Estimates, from a fitted model

Columns: ML-estimated formation enthalpy [eV/atom]; ML-estimated thermal conductivity k [W/(m K)]; ML-estimated shear modulus [GPa]; ML-estimated volume per atom [Å³ per atom]
Li3H5S4 | -0.71 4.6 7.7 15.92
hexagonal SnAgTb (P63mc) | -0.61 3.0 43.0 23.5
ScMnB2O6 | -2.87 11 76 9.55
La2SbF11 | -3.52 1.3 24.4 14.93
CeC | -0.47 11 40.4 18.91
PbNb3F19 | -2.91 1.0 11.8 15.10
PbS2 | -0.36 1.5 24.9 23.6
GeAsS | -0.29 3.4 17.6 23.8
O2DyIn | -2.68 3.8 41.2 16.34
Ru2Co3Si | -0.23 20 100 11.93
Co2La | -0.10 11 26.5 16.89
CaCeO3 | -3.56 4.5 60 14.64
Mn2.9Ni1.1 | -0.14 16 69 12.73
Mg3Na | 0.01 76 15.1 25.8
B2Pt | -0.08 41 97 9.63
NSb | 0.20 12 43.1 16.86
K5Si3 | -0.12 1.1 8.2 34.2
TlDyS2 | -1.66 1.3 26.9 25.8
CFe2Nb4 | -0.30 5.3 99 14.09
Lu6Co | -0.16 3.2 28.5 26.2
Ag0.82Ge0.18 | 0.03 45 25.9 16.94
CdErBa2Cl9 | -2.48 0.53 13.1 27.8
Sn2Be3 | 0.06 35 53 15.88
AgTa3NaCO9 | -2.44 1.5 68 12.15